Approximate values from a learned model (not calculations):

ML-r²SCAN gives amorphous La0.34Si0.33Ti0.33O1.83 (remark: a learned potential made the glass) an energy of formation (E_form) of -3.28 eV atom⁻¹.

ML-r²SCAN+D3 gives amorphous As25Sb23Te44Se8 (remark: a learned potential made the glass) an energy of formation (E_form) of 0.04 eV atom⁻¹.

ML-r²SCAN gives amorphous Y0.43Si0.29La0.28O1.645 (remark: a learned potential made the glass) an energy of formation (E_form) of -3.47 eV atom⁻¹.

ML-r²SCAN gives amorphous Si0.62Mg0.22Al0.16O1.7 (remark: a learned potential made the glass) an energy of formation (E_form) of -2.95 eV atom⁻¹.

ML-r²SCAN+D3 predicts that amorphous Ga70Ge14Mg16 (remark: a learned potential made the glass) has an energy of formation (E_form) of -0.72 eV atom⁻¹.

ML-r²SCAN+D3 predicts that amorphous As30S56Se14 (remark: a learned potential made the glass) has an energy of formation (E_form) of -0.01 eV atom⁻¹.

ML-r²SCAN+D3 gives amorphous S13Si17As24Se46 (remark: a learned potential made the glass) an energy of formation (E_form) of -0.23 eV atom⁻¹.

ML-r²SCAN predicts that amorphous Si63Al37 oxide (remark: a learned potential made the glass) has an energy of formation (E_form) of -2.96 eV atom⁻¹.

ML-r²SCAN gives amorphous Si0.72Al0.28OxNy (N/(N+O) = 0.37) (remark: a learned potential made the glass) an energy of formation (E_form) of -2.18 eV atom⁻¹.

ML-r²SCAN gives amorphous Ta0.54Si0.25Y0.21O2.165 (remark: a learned potential made the glass) an energy of formation (E_form) of -3.11 eV atom⁻¹.

ML-r²SCAN gives amorphous Mg0.47Si0.42Al0.11O1.475 (remark: a learned potential made the glass) an energy of formation (E_form) of -2.95 eV atom⁻¹.

ML-r²SCAN+D3 predicts that amorphous As8Sb11Si10Te71 (remark: a learned potential made the glass) has an energy of formation (E_form) of 0.06 eV atom⁻¹.

ML-r²SCAN+D3 predicts that amorphous Ga14Ge27Sb16Se43 (remark: a learned potential made the glass) has an energy of formation (E_form) of -0.20 eV atom⁻¹.

ML-r²SCAN gives amorphous Mg0.54Si0.38Ti0.08O1.46 (remark: a learned potential made the glass) an energy of formation (E_form) of -2.95 eV atom⁻¹.

ML-r²SCAN+D3 predicts that amorphous As8Ge3S20Se69 (remark: a learned potential made the glass) has an energy of formation (E_form) of 0.05 eV atom⁻¹.

ML-r²SCAN+D3 predicts that amorphous As20Sb7Se73 (remark: a learned potential made the glass) has an energy of formation (E_form) of 0.00 eV atom⁻¹.

ML-r²SCAN predicts that amorphous Si0.39Y0.36Al0.25O1.695 (remark: a learned potential made the glass) has an energy of formation (E_form) of -3.30 eV atom⁻¹.

ML-r²SCAN predicts that amorphous Si0.66Sr0.34OxNy (N/(N+O) = 0.24) (remark: a learned potential made the glass) has an energy of formation (E_form) of -2.59 eV atom⁻¹.

ML-r²SCAN+D3 gives amorphous Si9S91 (remark: a learned potential made the glass) an energy of formation (E_form) of -0.15 eV atom⁻¹.

ML-r²SCAN predicts that amorphous Si0.94Al0.06OxNy (N/(N+O) = 0.37) (remark: a learned potential made the glass) has an energy of formation (E_form) of -2.12 eV atom⁻¹.

ML-r²SCAN predicts that amorphous As91La9 oxynitride with 26% N (remark: a learned potential made the glass) has an energy of formation (E_form) of -1.55 eV atom⁻¹.

ML-r²SCAN+D3 gives amorphous As32Ga4Se64 (remark: a learned potential made the glass) an energy of formation (E_form) of -0.06 eV atom⁻¹.

ML-r²SCAN predicts that amorphous As87La13 oxide (remark: a learned potential made the glass) has an energy of formation (E_form) of -2.02 eV atom⁻¹.

ML-r²SCAN predicts that amorphous Sb69Al31 oxide (remark: a learned potential made the glass) has an energy of formation (E_form) of -2.15 eV atom⁻¹.

ML-r²SCAN+D3 predicts that amorphous S68Sn13Te19 (remark: a learned potential made the glass) has an energy of formation (E_form) of -0.04 eV atom⁻¹.

ML-r²SCAN+D3 predicts that amorphous Ge28Se19Si18Te35 (remark: a learned potential made the glass) has an energy of formation (E_form) of -0.02 eV atom⁻¹.

ML-r²SCAN gives amorphous Mg0.56Al0.37Ta0.07O1.29 (remark: a learned potential made the glass) an energy of formation (E_form) of -2.96 eV atom⁻¹.

ML-r²SCAN+D3 predicts that amorphous Al19Ga6Ge20Se55 (remark: a learned potential made the glass) has an energy of formation (E_form) of -0.56 eV atom⁻¹.

ML-r²SCAN+D3 predicts that amorphous As29Te71 (remark: a learned potential made the glass) has an energy of formation (E_form) of 0.12 eV atom⁻¹.

ML-r²SCAN predicts that amorphous Mg0.56Si0.44OxNy (N/(N+O) = 0.32) (remark: a learned potential made the glass) has an energy of formation (E_form) of -2.29 eV atom⁻¹.

ML-r²SCAN predicts that amorphous Si61Mg30Y9 oxide (remark: a learned potential made the glass) has an energy of formation (E_form) of -3.01 eV atom⁻¹.

ML-r²SCAN predicts that amorphous Al50S26Sc24 oxide (remark: a learned potential made the glass) has an energy of formation (E_form) of -3.04 eV atom⁻¹.